Machine-learning estimates, not calculations

* cubic GaAs (110)/tetragonal SrTiN2 (001) interface: ML-estimated r2SCAN+rVV10 work of interfacial separation 0.7 J/m2
* CuAu (101)/C54-type TiSi2 (001): ML-estimated r2SCAN+rVV10 (remark: this method has passed no lab check, and failed one on pairs that react) work of separation (WoS) 2.8 J/m2
* tetragonal TiH2 (101)/trigonal HfS2 (0001) interface: ML-estimated r2SCAN+rVV10 (remark: this method failed a lab check: work of separation) work of interfacial separation 0.6 J/m2
* monoclinic MoO2 (10-1)/monoclinic Pt3Si (110) interface: ML-estimated r2SCAN+rVV10 work of interfacial separation 1.9 J/m2
* cubic Ir3Ge7 (110)/cubic TmAu (110) interface: ML-estimated r2SCAN+rVV10 work of interfacial separation 2.7 J/m2
* cubic Pd3Sn (111)/orthorhombic BaTiO3 (010) interface: ML-estimated r2SCAN+rVV10 (remark: this method failed a lab check: work of separation) work of interfacial separation 0.9 J/m2
* hexagonal CuS (0001)/monoclinic TaAs2 (20-1) interface: ML-estimated r2SCAN+rVV10 work of interfacial separation 1.1 J/m2
* NiAl(110) on TiAl-ended Ti3AlN(001) (antiperovskite structure): ML-estimated r2SCAN+rVV10 (remark: this method has passed no lab check, and failed one on pairs that react) work of separation (WoS) 3 J/m2